A fitted model's guesses for possibly hypothetical materials (not first-principles results):

According to ML-r²SCAN+rVV10 shifted to the HSE06 gap, C8H8ClN3Te [P-1] has a refractive index at 589 nm of 2.2.

According to ML-r²SCAN shifted to the HSE06 gap, BaMgOSe [Cmcm] has a refractive index at 589 nm of 2.2.

According to ML-r²SCAN shifted to the HSE06 gap, LaLiO2 [R-3m] has a refractive index at 589 nm of 1.9.

At the ML-r²SCAN+rVV10 shifted to the HSE06 gap level, cesium hexachlororhenate(IV) [Fm-3m] shows a refractive index at 589 nm of 1.9.